A fitted model's guesses for possibly hypothetical materials (not calculations)

amorphous Si74Y10Mg9Al7 oxynitride with 20% N / ML-r²SCAN+rVV10 (remark: a learned potential made the glass) / density: 2.91 g/cm³
Ca2Mg2CuAs3 (P63/mmc) / ML-r²SCAN+rVV10 / hole mass: 0.37 m_e
a-Hf0.9Sr0.1O1.9 on top of GaSb / ML-r²SCAN with hybrid band edges (remark: a learned potential made the glass; this method failed a lab check) / electron barrier: 2.37 eV
Ca12Hf5GeO24 (P2/m), Pr-for-Ca substitution (PrCa) / ML-HSE06 hybrid DFT (remark: further charges may be stable; 4f levels left out) / transition level above valence band (+1/0): 4.84 eV
Zr2Al8ZnRu4 (R-3m) / ML-r2SCAN meta-GGA / plasma frequency: 3.26 eV
Sr2CaSi2O7 (P-421m) / ML-r²SCAN0 (remark: without LO-TO splitting) / top optical phonon: 1058 cm-1
Ba3Mg3Ga2Cu3Mo (P1) / ML-r2SCAN meta-GGA / plasma frequency: 2.24 eV
Cu(Be) alloy at 750 K / ML-r2SCAN meta-GGA / free energy of segregation to grain boundaries: -0.40 eV
Sr6Y4Tl2In8Co (Cmcm), (100) slab / ML-r2SCAN meta-GGA / surface energy: 0.78 J/m2
CsH6I3 (P-1) / ML-r²SCAN+rVV10 / hole mass: 2.43 m_e
Rh3Se8 contact to diamond(111) / ML-r²SCAN with HSE06 band edges (remark: this method failed a lab check) / electron barrier: 3.85 eV
W6Mn23 (P1), (11-1) slab / an ML model of the study of adsorption in HSE06+D4 (starting from r²SCAN's structures) / adsorption energy of F by HSE06+D4: -1.73 eV
W(110)/ML MoS2 contact / ML-r²SCAN+rVV10 / unrelaxed work of separation: 1.91 J/m²
melt-quenched amorphous As20Se54Te26 / ML-r²SCAN+rVV10 (remark: a learned potential made the glass) / Young's modulus: 15.6 GPa
SrAu2(SO4)4 (C2/m), missing Sr atom (VSr), at the chemical potential limit most favorable to the defect / ML-r²SCAN with HSE06 band edges (remark: further charges may be stable) / formation energy with Fermi level in mid gap: 2.90 eV
silicon titanium oxynitride glass (Ti/(Si+Ti) = 0.1, N/(N+O) = 0.07) / an ML model of a learned potential / density: 2.31 g/cm³
P63/mmc Ru(0001)/P-3m1 CaZn2P2(10-11) interface / ML-r²SCAN+rVV10 (remark: this method failed a lab check) / work of separation: 2.06 J/m²
HoAuIn (P-62m), paired Au-on-In and In-on-Au antisites, charge: 0 / ML-r2SCAN meta-GGA / energy to exchange two nearby atoms: 1.02 eV
Al(Ir) alloy at 900 K / ML-r2SCAN meta-GGA / free energy of segregation to grain boundaries: -0.62 eV
amorphous Si80Al16B4 oxynitride with 45% N / ML-r²SCAN+rVV10 (remark: a learned potential made the glass) / density: 2.74 g/cm³
amorphous Zn70Ga22Ag8 oxide / ML-r²SCAN+rVV10 (remark: a learned potential made the glass) / formation energy: -1.60 eV/atom
Zn3BeO4 (I-42m), Li on Zn's site / an ML model of the study of a defect (r²SCAN, against HSE06's band edges) (remark: further charges may be stable) / defect's formation energy in mid-gap, under the growth that favours it: 0.46 eV
Sr2Cu2C3 (P-3m1) / ML-GGA-PBEsol / phonon-limited resistivity at 300 K: 25.0 μΩ cm
La2SnFeO6 (P21/c), (100) slab, from the bulk band edges / ML-r²SCAN+U / ionization energy: 4.05 eV
InNi3H6Pt9 (Pmn21), (010) surface / ML-r2SCAN meta-GGA / surface energy: 1.13 J/m2
Hf2Ge2SeS (Cmmm) / ML-r2SCAN meta-GGA / phonon-limited resistivity at 300 K: 24.1 μΩ cm
CaLuCd4S7 (P1), T/K = 300 / ML-r2SCAN meta-GGA / isotopically pure lattice thermal conductivity: 1.61 W/(m K)
K2Cu3GaSe4 (P2/c) / ML-r2SCAN meta-GGA (remark: without LO-TO splitting) / top optical phonon: 260 cm-1
P4/mmm TiAl(001) deposited on P4/mbm KAlF4(102), lattice match 3 / ML-r²SCAN+rVV10 with HSE06 band edges (remark: this method failed a lab check) / electron barrier: 2.25 eV
KTlSn2Br6 (R3), (10-14) surface / ML-r²SCAN+rVV10 / surface energy: 0.18 J/m2
PbTiO3–LaScO3 heterointerface, coherently strained to (001)-oriented GdScO3 / an ML model of a dielectric-dependent hybrid + spin-orbit coupling (remark: this method failed a lab check) / hole barrier from the first layer into the second: 1.06 eV
BaNa2ZrF8 (P-1) / ML-r2SCAN meta-GGA / shear modulus: 21.6 GPa